Surrogate-model predictions

We ran estimated r2SCAN+rVV10 on I4/mcm Pt3Ge(101) on I4/mcm TiSb2(110) and found that its work of separation is 2.9 J m⁻².
We ran estimated r2SCAN+rVV10 on the Tl (0001)/YB-terminated aluminium diboride-structured YB₂ (112̄1) interface (remark: this method has passed no lab check, and failed one on pairs that react) and found that its work of separation is 1.15 J m⁻².
When Pm-3n Nb3Sn(100) on I41/a SrWO4(001) is calculated with estimated r2SCAN+rVV10 (remark: this method failed a lab check: work of separation), the work of separation is 1.73 J m⁻².
We ran estimated r2SCAN+rVV10 on orthorhombic Fe₃Al₂Si₄ (001) on cubic TiC (100) and found that its work of separation is 3.18 J m⁻².
We ran estimated r2SCAN+rVV10 on Im-3m Mo(111) on Pnma MgB4(100) (remark: this method failed a lab check: work of separation) and found that its work of separation is 3.4 J m⁻².
We ran estimated r2SCAN+rVV10 on cubic BaNbO₃ (110) on orthorhombic P (010) (remark: this method failed a lab check: work of separation) and found that its work of separation is 0.59 J m⁻².
We ran estimated r2SCAN+rVV10 on cubic NiMnSb (110) on cubic CsPbCl₃ (110) (remark: this method failed a lab check: work of separation) and found that its work of separation is 0.89 J m⁻².
When P4/mmm NbIr(100) on R-3m PdCoO2(01-12) is calculated with estimated r2SCAN+rVV10, the work of separation is 3.99 J m⁻².